| crystal | symmetry | system | functional | result |
|---|---|---|---|---|
| Ti3Zn2O8 | R32 | - | ML-r2SCAN shifted to the HSE06 gap | Abbe number 23 |
| Sn6Ni3Cd2Al4O24 | P-1 | V_O^{0} | ML-r2SCAN+U | change of the net moment by a vacancy 0.01 μB |
| clinopyroxene MnNaGe2O6 | - | - | ML-r2SCAN+U | distance to the next valence band of its spin 0.10 eV |
| Al2Ni2Pd3Pt5 | P4/nmm | - | ML-r²SCAN | permittivity at 633 nm (ε2) 22 |